Sn0.8B0.2O0.518N0.921 glass by ML-r²SCAN+rVV10 (remark: a learned potential made the glass) => per-atom formation energy -0.74 eV/atom
amorphous Ga29Ag23Te48 by ML-r²SCAN+rVV10 (remark: a learned potential made the glass) => per-atom formation energy -0.19 eV/atom
Ge14Te19Se67 glass by ML-r²SCAN+rVV10 (remark: a learned potential made the glass) => per-atom formation energy -0.03 eV/atom
amorphous Hf67Al33 oxynitride with 36% N by ML-r²SCAN+rVV10 (remark: a learned potential made the glass) => per-atom formation energy -2.82 eV/atom
amorphous Si95Mn5 at 3.193 g/cm³ by ML-r²SCAN+rVV10 (remark: a learned potential made the glass) => per-atom formation energy 0.27 eV/atom
non-crystalline Ca77Ti19In4 by ML-r²SCAN (remark: a learned potential made the glass) => per-atom formation energy 0.14 eV/atom
Ga37Sb42S21 glass by ML-r²SCAN+rVV10 (remark: a learned potential made the glass) => per-atom formation energy -0.18 eV/atom
(SrO)0.456(SiO2)0.374(Y2O3)0.17 glass by ML-r²SCAN+rVV10 (remark: a learned potential made the glass) => per-atom formation energy -3.41 eV/atom
amorphous Zr56Ge24Y20 oxide by ML-r²SCAN+rVV10 (remark: a learned potential made the glass) => per-atom formation energy -3.25 eV/atom
(B2O3)0.408(CaO)0.592 glass by ML-r²SCAN+rVV10 (remark: a learned potential made the glass) => per-atom formation energy -2.94 eV/atom
amorphous As20S28Se52 by ML-r²SCAN+rVV10 (remark: a learned potential made the glass) => per-atom formation energy 0.04 eV/atom
Sn62In28S10 glass by ML-r²SCAN+rVV10 (remark: a learned potential made the glass) => per-atom formation energy 0.01 eV/atom
Ge11As17P11Se61 glass by ML-r²SCAN+rVV10 (remark: a learned potential made the glass) => per-atom formation energy -0.07 eV/atom
B17C74N9 glass (mass density 3.268 g cm⁻³) by ML-r²SCAN+rVV10 (remark: a learned potential made the glass) => per-atom formation energy 0.45 eV/atom
Sb15P4Te77S4 glass by ML-r²SCAN+rVV10 (remark: a learned potential made the glass) => per-atom formation energy 0.07 eV/atom
amorphous Si66Ta34 oxide by ML-r²SCAN+rVV10 (remark: a learned potential made the glass) => per-atom formation energy -2.97 eV/atom
Si11As48Se41 glass by ML-r²SCAN+rVV10 (remark: a learned potential made the glass) => per-atom formation energy -0.09 eV/atom
amorphous Al0.51In0.49OxNy (N/(N+O) = 0.5) by ML-r²SCAN+rVV10 (remark: a learned potential made the glass) => per-atom formation energy -1.64 eV/atom
(In2O3)0.22(SnO2)0.415(ZnO)0.329(ZrO2)0.037 glass by ML-r²SCAN+rVV10 (remark: a learned potential made the glass) => per-atom formation energy -1.79 eV/atom
amorphous In75Ge15Ni10 oxide by ML-r²SCAN+rVV10 (remark: a learned potential made the glass) => per-atom formation energy -1.77 eV/atom
(SiO2)0.59(GeO2)0.37(MgO)0.04 glass by ML-r²SCAN+rVV10 (remark: a learned potential made the glass) => per-atom formation energy -2.50 eV/atom
amorphous W19Se38Te43 by ML-r²SCAN+rVV10 (remark: a learned potential made the glass) => per-atom formation energy -0.17 eV/atom
amorphous Ca63B37 oxynitride with 21% N by ML-r²SCAN+rVV10 (remark: a learned potential made the glass) => per-atom formation energy -2.69 eV/atom
Co47Ge14B39 glass by ML-r²SCAN (remark: a learned potential made the glass) => per-atom formation energy 0.01 eV/atom